Y2SiO5 (−111)/Cu (111) interface by ML-r²SCAN+rVV10 with HSE06 band edges => n-type SBH 3.05 eV
PbO (001)/In (101) interface by ML-r²SCAN+rVV10 with HSE06 band edges => n-type SBH 0.74 eV
TiO2-terminated BaTiO3 (001)/Ni (111) interface by ML-r²SCAN+rVV10 with HSE06 band edges => n-type SBH 0.14 eV
rutile-type TiO2 (101)/Cu (111) interface by ML-r²SCAN+rVV10 with HSE06 band edges => n-type SBH 0.42 eV
Ta2O5 (110)/Tl (0001) interface by ML-r²SCAN+rVV10 with HSE06 band edges => n-type SBH 1.62 eV
Os(0001) on BaO(110) (rock salt structure) by ML-r²SCAN+rVV10 with HSE06 band edges => n-type SBH 0.90 eV
Ni(001) on LaPO4(001) (monazite structure) by ML-r²SCAN+rVV10 with HSE06 band edges => n-type SBH 3.23 eV
MgTiO3 (10−14)/Ni (111) interface by ML-r²SCAN+rVV10 with HSE06 band edges => n-type SBH 1.27 eV
HfSiO4 (101)/Os (0001) interface by ML-r²SCAN+rVV10 with HSE06 band edges => n-type SBH 3.99 eV
NaTaO3 (120)/In (101) interface by ML-r²SCAN+rVV10 with HSE06 band edges => n-type SBH -0.13 eV
YOF (0001)/Ag (111) interface by ML-r²SCAN+rVV10 with HSE06 band edges => n-type SBH 3.15 eV
Li3PO4 (110)/Tl (0001) interface by ML-r²SCAN+rVV10 with HSE06 band edges => n-type SBH 4.40 eV